Estimates for ideal, clean interfaces

Pnma ZrPtGe(101) on Pmmn Cu3Al(021) by surrogate r²SCAN+rVV10 -> W_sep 3.03 J m-2
P6/mmm BaAg5(0001) on P6322 BaAl2O4(0001) by surrogate r²SCAN+rVV10 (remark: this method failed a lab check: work of separation) -> W_sep 1.28 J m-2
Pm-3n Nb3Te(110) on F-43m CdS(110) by surrogate r²SCAN+rVV10 (remark: this method failed a lab check: work of separation) -> W_sep 2.42 J m-2
film of CuAu(110) on Ca(100) by surrogate r²SCAN+rVV10 -> W_sep 2.33 J m-2